A fitted model's guesses for known or invented materials (not calculations):

Sc2SnSe4 [C2/m] by ML-HSE06 => predicted bandgap 0.96 eV
CsK2LaBr6 [R3] by ML-HSE06 => predicted bandgap 5.80 eV
Ta2CoTe2Se4 [P3m1] by ML-HSE06 => predicted bandgap 0.00 eV
Ca3MnSe4SO11 [P-1] by ML-DD-r2SCANH with spin-orbit coupling => predicted bandgap 5.36 eV
ScSb3Se4S4 [I-4m2] by ML-HSE06 => predicted bandgap 0.00 eV
Cs2RbNbTe4 [I-42m] by ML-HSE06 => predicted bandgap 1.80 eV
ZrTi2Te4 [C2/m] by ML-HSE06 => predicted bandgap 0.00 eV
CaZn2O3 [Pmn21] by ML-HSE06 => predicted bandgap 3.18 eV
Na2UO4 (sodium monouranate) [Cmmm] by ML-HSE06 => predicted bandgap 4.02 eV
tetragonal inverse spinel magnesium orthostannate by ML-HSE06 => predicted bandgap 4.85 eV
BaLaHfS4 [I4mm] by ML-HSE06 => predicted bandgap 0.00 eV
Cs6Mg5As4Te2 [Ibam] by ML-HSE06+D3 => predicted bandgap 2.14 eV